Estimates for ideal, clean interfaces

ML-predicted r2SCAN+rVV10 gives the Al (100)/BaMg2Sb2 (10-11) interface (remark: this method failed a lab check: work of separation) a work of separation of 0.7 J/m^2. ML-predicted r2SCAN+rVV10 gives Fm-3m LaTe(100) on Fm-3m VN(100) a work of separation of 1.29 J/m^2. ML-predicted r2SCAN+rVV10 predicts that the TiRu (100)/Nb2Se (001) interface has a work of separation of 2.58 J/m^2. ML-predicted r2SCAN+rVV10 gives the CsF (110)/Ba2SnO4 (001) interface a work of separation of 0.53 J/m^2. ML-predicted r2SCAN+rVV10 gives the CaTiO3 (001)/SiGe (110) interface a work of separation of 1.77 J/m^2. ML-predicted r2SCAN+rVV10 gives P63/mmc LiO(11-20) on Pm-3m LaAlO3(110) a work of separation of 2.2 J/m^2. ML-predicted r2SCAN+rVV10 predicts that Fm-3m LaS(100) on P63/mmc PtSb(10-10) has a work of separation of 1.48 J/m^2. ML-predicted r2SCAN+rVV10 predicts that the BaF2 (110)/HfSiO4 (100) interface has a work of separation of 1.1 J/m^2. ML-predicted r2SCAN+rVV10 predicts that Pbam Ru5Si3(010) on I4/mmm Ba2SnO4(001) (remark: this method failed a lab check: work of separation) has a work of separation of 1.49 J/m^2. ML-predicted r2SCAN+rVV10 gives the Cr (100)/Mg3P2 (110) interface (remark: this method failed a lab check: work of separation) a work of separation of 1.58 J/m^2. ML-predicted r2SCAN+rVV10 predicts that the MoSi2 (001)/Ta2Ni (211) interface has a work of separation of 4.45 J/m^2. ML-predicted r2SCAN+rVV10 gives the BaSiF6 (10-10)/Sr3SiO (010) interface a work of separation of 1.13 J/m^2. ML-predicted r2SCAN+rVV10 gives Pt (111) on top of Sb2O3 (100) (valentinite type) (remark: this method failed a lab check: a work of adhesion's change between two substrates) a work of separation of 0.9 J/m^2. ML-predicted r2SCAN+rVV10 predicts that the LiTl (110)/Ta3Al2C (110) interface has a work of separation of 2.15 J/m^2. ML-predicted r2SCAN+rVV10 predicts that the ZnSb2O6 (100)/SnTe (100) interface has a work of separation of 0.86 J/m^2. ML-predicted r2SCAN+rVV10 predicts that the PtGe (001)/YIr2 (100) interface has a work of separation of 3.2 J/m^2. ML-predicted r2SCAN+rVV10 predicts that the YPo (100)/HfO2 (001) [Pbca] interface (remark: this method failed a lab check: work of separation) has a work of separation of 1.33 J/m^2. ML-predicted r2SCAN+rVV10 gives F-43m TmNiSb(100) on Immm RbO(001) a work of separation of 0.46 J/m^2. ML-predicted r2SCAN+rVV10 gives I4/mmm In(001) on Fm-3m ErAs(100) a work of separation of 0.84 J/m^2. ML-predicted r2SCAN+rVV10 predicts that Ni (111) on top of B-ended TaB2 (0001) (aluminium diboride type) (remark: this method has passed no lab check, and failed one on pairs that react) has a work of separation of 4.43 J/m^2. ML-predicted r2SCAN+rVV10 predicts that the Ti6O (0001)/Pd3Sn (111) interface has a work of separation of 4.55 J/m^2. ML-predicted r2SCAN+rVV10 predicts that the V2AlC (0001)/Pt3Ge (101) interface has a work of separation of 5.39 J/m^2. ML-predicted r2SCAN+rVV10 gives the SnS2 (0001)/ErAuSn (110) interface a work of separation of 1.37 J/m^2. ML-predicted r2SCAN+rVV10 predicts that Pm-3m Fe4N(111) on R-3 La4Ti3O12(01-12) (remark: this method failed a lab check: work of separation) has a work of separation of 1.61 J/m^2. ML-predicted r2SCAN+rVV10 predicts that P63/mmc TlInS2(0001) on P63/mmc ScAl3C3(0001) has a work of separation of 1.53 J/m^2. ML-predicted r2SCAN+rVV10 predicts that the Zn2PN3 (100)/CdP2 (010) interface has a work of separation of 0.79 J/m^2. ML-predicted r2SCAN+rVV10 predicts that the BaHBr (001)/BaTiF6 (10-10) interface has a work of separation of 0.26 J/m^2. ML-predicted r2SCAN+rVV10 predicts that the TaN (10-10) [P-6m2]/In (001) interface has a work of separation of 1.15 J/m^2. ML-predicted r2SCAN+rVV10 predicts that the NbSe2 (0001)/TiS2 (0001) interface (remark: this method failed a lab check: work of separation) has a work of separation of 0.37 J/m^2. ML-predicted r2SCAN+rVV10 gives P4/nmm TaMoN(001) on F-43m BP(110) (remark: this method failed a lab check: work of separation) a work of separation of 1.48 J/m^2. ML-predicted r2SCAN+rVV10 predicts that the Ta2B (001)/PbS (110) interface (remark: this method failed a lab check: work of separation) has a work of separation of 2.53 J/m^2. ML-predicted r2SCAN+rVV10 predicts that Immm V3B4(001) on P-3m1 Ba3MgNb2O9(10-12) (remark: this method failed a lab check: work of separation) has a work of separation of 1.72 J/m^2.